CaB2O2 (I4_1/amd) by ML-TASK -> predicted band gap 2.72 eV
V2Zn5Ti (P4/mmm) by ML-r2SCAN -> predicted band gap 0.00 eV
Hf18Zr6Co2Ru3Pt6 (P-62m) by ML-r2SCAN -> predicted band gap 0.00 eV
Ti8MnGa2 (Immm) by ML-r2SCAN -> predicted band gap 0.00 eV
TlTi2BiPF5 (P3m1) by ML-rev-vdW-DF2 -> predicted band gap 0.00 eV
ZrV5Mo6 (Immm) by ML-r2SCAN -> predicted band gap 0.00 eV
NiAu2Pt9 (P2/c) by ML-r2SCAN -> predicted band gap 0.00 eV
K2RbNa3Bi6Se12 (P2_12_12_1) by ML-r²SCAN+rVV10 -> predicted band gap 1.30 eV
FrNaBaCu (P4mm) by ML-r2SCAN -> predicted band gap 0.00 eV
Ba2NiB10 (Cmcm) by ML-r2SCAN -> predicted band gap 0.00 eV
Li3Pt6Ge2 (Im-3m) by ML-r2SCAN -> predicted band gap 0.00 eV
HfAl6Ga2PPt4 (C2/m) by ML-r2SCAN -> predicted band gap 0.00 eV
ZrSn2Te4 (Pbam) by ML-r²SCAN+rVV10 -> predicted band gap 0.20 eV
Nd4WN5 (C2/m) by ML-r2SCAN (remark: 4f levels left out) -> predicted band gap 0.00 eV
Mn2Te3Mo(SnO4)6 (R3) by ML-r²SCAN+U -> predicted band gap 0.88 eV
ZrCo2Sn2 (I4/mmm) by ML-r2SCAN -> predicted band gap 0.00 eV
Ba4UNb4Te3O24 (Cmcm) by ML-r²SCAN+U -> predicted band gap 0.77 eV
Hf9Zn3Ni8Rh4 (P3m1) by ML-r2SCAN -> predicted band gap 0.00 eV
Zr2Nb (C2/m) by ML-r2SCAN -> predicted band gap 0.00 eV
Ti3GeH (I4/mmm) by ML-r2SCAN -> predicted band gap 0.00 eV
Pt2NiGe (I4/mcm) by ML-r2SCAN -> predicted band gap 0.00 eV
In3Au4Bi (I4/mmm) by ML-r2SCAN -> predicted band gap 0.00 eV
TlGaCl6 (P2_12_12) by ML-r²SCAN+rVV10 -> predicted band gap 1.81 eV
ZnGeO2 (Pc) by ML-r2SCAN -> predicted band gap 2.27 eV
CaIrIn (P6_3/mmc) by ML-r2SCAN -> predicted band gap 0.00 eV
V9In5Mo6O35 (Pmmn) by ML-r²SCAN+U -> predicted band gap 0.62 eV
Na2Ti2ZnHgF14 (C2/m) by ML-r2SCAN -> predicted band gap 3.94 eV
Sb2OsS (R-3m) by ML-r²SCAN+rVV10 -> predicted band gap 0.00 eV
SrY2In3Pd12 (Immm) by ML-r2SCAN -> predicted band gap 0.00 eV
MgSeO4 (Cmce) by ML-r2SCAN -> predicted band gap 4.02 eV
Fr2Y6Ge5Se7 (P1) by ML-r2SCAN -> predicted band gap 0.00 eV
SrCo5P3 (Pnma) by ML-r2SCAN -> predicted band gap 0.00 eV